# A fitted model's guesses (not first-principles results)

monoclinic Hf2MoO7 (P21/m, monoclinic), neutral Mo vacancy, Mo-rich; ML-DFT-r2SCAN; E_f: 12.7 eV
triclinic Au13Ni2 (P-1, triclinic), neutral Ni vacancy, Ni-rich; ML-DFT-r2SCAN; E_f: 0.2 eV
TaNi13Ir2Al4 (P4/mmm), neutral Al vacancy, Al-rich; ML-DFT-r2SCAN; E_f: 3.5 eV
tetragonal AuCu7O20SiSn7 (I4mm, tetragonal), neutral O vacancy, O-rich; ML-DFT-r2SCAN; E_f: 2.5 eV
tetragonal AsO25Ta9 (I-4, tetragonal), neutral O vacancy, O-rich; ML-DFT-r2SCAN; E_f: 2.4 eV
monoclinic strontium disulfide (C2/c, monoclinic), neutral S vacancy, S-rich; ML-r2SCAN+rVV10; E_f: 0.9 eV
triclinic O10P2Pb2S (P-1, triclinic), neutral O vacancy, O-rich; ML-DFT-r2SCAN; E_f: 2.8 eV
hexagonal CrLi15PdTe8W (P-6m2, hexagonal), neutral Te vacancy, Te-rich; ML-DFT-PBEsol; E_f: 3.3 eV
tetragonal AgZn3Zr4 (P4/mmm, tetragonal), neutral Zr vacancy, Zr-rich; ML-DFT-r2SCAN; E_f: 1.8 eV
monoclinic O5PSb (C2/c, monoclinic), neutral O vacancy, O-rich; ML-DFT-r2SCAN; E_f: 3.3 eV
monoclinic BaCaO3Pd (C2/m, monoclinic), neutral Ca vacancy, Ca-rich; ML-DFT-r2SCAN; E_f: 6.9 eV
In2TeS4 (P42/mcm), neutral In vacancy, In-rich; ML-r2SCAN+rVV10; E_f: 3.5 eV